Machine-learning estimates for real and hypothetical materials

| compound | theory | mass density (ρ) [g/cm3] |
|---|---|---|
| 57.6SrO-37.7SiO<sub>2</sub>-4.7La<sub>2</sub>O<sub>3</sub> glass (mol%) | an ML model of a learned potential | 4.07 |
| amorphous Si23Te64Se13 | an ML model of a learned potential | 4.47 |
| Ge<sub>16</sub>Sb<sub>26</sub>Ga<sub>8</sub>Te<sub>43</sub>Se<sub>7</sub> glass | an ML model of a learned potential | 5.63 |
| 43.9La<sub>2</sub>O<sub>3</sub>-31.6Al<sub>2</sub>O<sub>3</sub>-24.6SiO<sub>2</sub> glass (mol%) | an ML model of a learned potential | 4.75 |